O4TaY [I4_1/amd] by ML-DFT-r2SCAN → r2SCAN high-frequency relative permittivity 3.71
S8Se3Ti [P-1] by ML-HSE06, on the structure from r²SCAN → ε∞ (HSE06) 6.61
Ca2FeO6Sb [P2_1/m] by ML-DFT-HSE06 → high-frequency dielectric constant 4.26
OTeTh [Immm] by ML-DFT-HSE06 → high-frequency dielectric constant 8.2
Sr6ZrSe8 [Fm-3m] by ML-r²SCAN and r²SCAN+rVV10 → high-frequency dielectric constant 4.96
As2Ca2O7 [P2_1] by ML-DFT-HSE06 → high-frequency dielectric constant 2.83
Ag5F12H2 [C222] by ML-DFT-HSE06 → high-frequency dielectric constant 3.17
MgO6TeW [Cm] by ML-DFT-r2SCAN → high-frequency dielectric constant 4.15
BiInS5Sr2 [Cmc2_1] by ML-r²SCAN and r²SCAN+rVV10 → high-frequency dielectric constant 6.52
CaO5Si2 [C2/c] by ML-DFT-HSE06 → high-frequency dielectric constant 2.97
GeSnSr2Te4 [P2_1] by ML-DFT-r2SCAN → high-frequency dielectric constant 10.8
O4TeZn [Pbcn] by ML-r²SCAN and HSE06 → high-frequency dielectric constant 3.90